# Neural-network predictions for materials that may not exist (not simulated directly)

| formula | functional | remark | conduction-band offset ΔEc (Al₀.₆Hf₀.₄O₁.₇ minus Si) [eV] |
|---|---|---|---|
| Si covered by amorphous Al₀.₆Hf₀.₄O₁.₇ | ML-r²SCAN with hybrid band edges, after melting in r²SCAN | this method failed a lab check | 1.59 |